ML estimates

an ML model of a dielectric-dependent hybrid+SOC run on β-In0.5Al1.5O3/β-Ga1.5In0.5O3 heterojunction, coherently strained to (−201)-oriented β-Al0.25Ga1.75O3 (remark: this method failed a lab check) finished: CBO (β-In0.5Ga1.5O3 relative to β-Al1.5In0.5O3) = -1.16 eV
an ML model of a dielectric-dependent hybrid+SOC run on BaSnO3/SrTi0.75Zr0.25O3 heterojunction, coherently strained to (001)-oriented SrTiO3 (remark: this method failed a lab check) finished: CBO (SrZr0.25Ti0.75O3 relative to BaSnO3) = 0.61 eV
an ML model of a dielectric-dependent hybrid+SOC run on LaSc0.75Al0.25O3/PbSnO3 heterojunction, coherently strained to (001)-oriented Ba0.5Pb0.5SnO3 (remark: this method failed a lab check) finished: CBO (PbSnO3 relative to LaAl0.25Sc0.75O3) = -2.59 eV
an ML model of a dielectric-dependent hybrid+SOC run on AgSbO3/BiAlO3 on PbTiO3(001) (remark: this method failed a lab check) finished: CBO (BiAlO3 relative to AgSbO3) = 1.71 eV